Y4GeSe8 (Pnma), Ge vacancy / ML-r2SCAN with HSE06 band edges (remark: further charges may be stable) / (+/0) level relative to the valence band maximum: 0.52 eV
Ba₂O₆TaTm (Fm3̄m, cubic), temperature: 300 K / ML-r2SCAN meta-GGA / phonon thermal conductivity of the isotopically pure crystal: 5.1 W m-1 K-1